Within ML-r2SCAN, monoclinic RbGeNbO5 (P21/c, #14) (temp. 300 K) is found to have a CV/V of 2.11 MJ/(m³ K).
monoclinic Rb3BS3 (P21/c, #14) (temp. 300 K) was studied in ML-r2SCAN+rVV10, where its CV/V equals 1.27 MJ/(m³ K).
rhombohedral NaLi5MgTe4 (R3m, #160) (temp. 300 K) was studied in ML-r2SCAN+rVV10, where its CV/V equals 1.48 MJ/(m³ K).
Within ML-r2SCAN+rVV10, orthorhombic Te2SO7 (Pmn21, #31) (temp. 300 K) is found to have a CV/V of 2.09 MJ/(m³ K).
Within ML-r2SCAN, orthorhombic CaPtP2O7 (Imma, #74) (temp. 300 K) is found to have a CV/V of 2.17 MJ/(m³ K).
Within ML-r2SCAN+rVV10, orthorhombic ordered CdTe0.25S0.75 (Pmn21, #31) (temp. 300 K) is found to have a CV/V of 1.43 MJ/(m³ K).
Within ML-r2SCAN+rVV10, monoclinic Sc2SnTe4 (Cm, #8) (temp. 300 K) is found to have a CV/V of 1.29 MJ/(m³ K).
Within ML-r2SCAN, orthorhombic BaBe2(SmO3)2 (Fddd, #70) (temp. 300 K) is found to have a CV/V of 2.45 MJ/(m³ K).